A fitted model's guesses for real and hypothetical materials (not simulated directly).

Within ML-HSE06 + SOC, In0.25Ga0.75As/In0.4375Al0.5625As0.1875P0.8125 on InP(001) (remark: this method failed a lab check) is found to have an electron barrier from the first layer into the second layer of 0.58 eV.
Within ML-HSE06 + SOC, the interface of GaAs with Al0.4375Ga0.5625As0.75Sb0.25, strained to Ge (110) (remark: this method failed a lab check) is found to have an electron barrier from the first layer into the second layer of 0.22 eV.
InAs0.25P0.75/Zn0.3125Cd0.6875Se on Zn0.3125Mg0.6875Se(001) was studied in ML-HSE06 + SOC (remark: this method failed a lab check), where its electron barrier from the first layer into the second layer equals -0.07 eV.
the interface of InAs with In0.8125Ga0.1875P, strained to InP (001) was studied in ML-HSE06 + SOC (remark: this method failed a lab check), where its electron barrier from the first layer into the second layer equals 0.52 eV.
Within ML-HSE06 + SOC, the interface of In0.0625Ga0.9375As0.5625Sb0.4375 with In0.25Al0.75As, strained to AlAs0.8125P0.1875 (001) (remark: this method failed a lab check) is found to have an electron barrier from the first layer into the second layer of 0.01 eV.
the interface of GaAs0.5Sb0.5 with InAs, strained to In0.375Al0.625As (001) was studied in ML-HSE06 + SOC (remark: this method failed a lab check), where its electron barrier from the first layer into the second layer equals -0.69 eV.
Within ML-HSE06 + SOC, the interface of AlAs0.1875P0.8125 with In0.125Ga0.875P, strained to InP (001) (remark: this method failed a lab check) is found to have an electron barrier from the first layer into the second layer of 0.15 eV.
the interface of AlAs0.125Sb0.875 with Hg0.0625Zn0.9375S0.5625Te0.4375, strained to GaSb (001) was studied in ML-HSE06 + SOC (remark: this method failed a lab check), where its electron barrier from the first layer into the second layer equals -0.61 eV.
Within ML-HSE06 + SOC, the interface of InAs0.5P0.5 with AlAs0.3125Sb0.6875, strained to InAs (001) (remark: this method failed a lab check) is found to have an electron barrier from the first layer into the second layer of 0.96 eV.
Within ML-HSE06 + SOC, the interface of Al0.625Ga0.375As0.9375Sb0.0625 with Hg0.4375Zn0.5625S0.4375Se0.4375Te0.125, strained to AlAs (110) (remark: this method failed a lab check) is found to have an electron barrier from the first layer into the second layer of -1.02 eV.
Within ML-HSE06 + SOC, the interface of GaAs0.8125P0.1875 with AlAs0.875P0.125, strained to GaAs0.8125P0.1875 (001) (remark: this method failed a lab check) is found to have an electron barrier from the first layer into the second layer of -0.17 eV.
the interface of AlAs0.75P0.25 with In0.4375Al0.4375Ga0.125As0.0625P0.9375, strained to GaP (110) was studied in ML-HSE06 + SOC (remark: this method failed a lab check), where its electron barrier from the first layer into the second layer equals 0.10 eV.
the interface of Al0.625Ga0.375As0.875Sb0.125 with In0.6875Ga0.3125As, strained to GaP (110) was studied in ML-HSE06 + SOC (remark: this method failed a lab check), where its electron barrier from the first layer into the second layer equals -0.36 eV.
the interface of In0.375Ga0.625As with In0.1875Al0.8125P, strained to GaAs (001) was studied in ML-HSE06 + SOC (remark: this method failed a lab check), where its electron barrier from the first layer into the second layer equals 0.21 eV.
In0.6875Ga0.3125P/In0.625Al0.375As0.4375P0.5625 on InP(001) was studied in ML-HSE06 + SOC (remark: this method failed a lab check), where its electron barrier from the first layer into the second layer equals 0.23 eV.
the interface of In0.625Ga0.375P with AlP, strained to GaAs (110) was studied in ML-HSE06 + SOC (remark: this method failed a lab check), where its electron barrier from the first layer into the second layer equals -0.22 eV.
Within ML-HSE06 + SOC, Hg0.375Zn0.625S0.625Se0.375/AlAs0.5625P0.4375 on GaAs(001) (remark: this method failed a lab check) is found to have an electron barrier from the first layer into the second layer of 0.66 eV.
Within ML-HSE06 + SOC, the interface of AlN with Mg0.3125Zn0.6875O, strained to GaN (10−10) (remark: this method failed a lab check) is found to have an electron barrier from the first layer into the second layer of -1.15 eV.
Within ML-HSE06 + SOC, the interface of In0.5Ga0.5Sb with In0.5Ga0.5As0.9375P0.0625, strained to InP (001) (remark: this method failed a lab check) is found to have an electron barrier from the first layer into the second layer of -0.55 eV.
ZnS0.625Te0.375/GaAs0.9375P0.0625 on Ge(110) was studied in ML-HSE06 + SOC (remark: this method failed a lab check), where its electron barrier from the first layer into the second layer equals -0.15 eV.
Within ML-HSE06 + SOC, the interface of Al0.75Ga0.25Sb with InAs, strained to In0.125Al0.875Sb (001) (remark: this method failed a lab check) is found to have an electron barrier from the first layer into the second layer of -1.42 eV.
InAs0.1875P0.8125/GaP0.25Sb0.75 on GaAs0.9375P0.0625(001) was studied in ML-HSE06 + SOC (remark: this method failed a lab check), where its electron barrier from the first layer into the second layer equals 0.40 eV.
Within ML-HSE06 + SOC, the interface of In0.3125Al0.3125Ga0.375As0.5Sb0.5 with InP, strained to InP (001) (remark: this method failed a lab check) is found to have an electron barrier from the first layer into the second layer of -0.35 eV.
Within ML-HSE06 + SOC, GaAs0.1875P0.8125/Al0.1875Ga0.8125As0.75P0.25 on GaP(110) (remark: this method failed a lab check) is found to have an electron barrier from the first layer into the second layer of -0.20 eV.